| formula | theory | remark | result |
|---|---|---|---|
| NdTe (100) on BaTe3 (001) | ML-r2SCAN+rVV10 with HSE06 band edges | this method failed a lab check; 4f levels left out | electron barrier 0.28 eV |
| In0.1875Ga0.8125As0.3125Sb0.6875/In0.875Ga0.125As on InAs0.75P0.25(001) | ML-HSE06 + spin-orbit coupling | this method failed a lab check | hole barrier from the first layer into the second 0.48 eV |